ThHgAu3S5 (No. 12) | ML-DFT (r2SCAN) | hole polaron effective mass 1.00 mₑ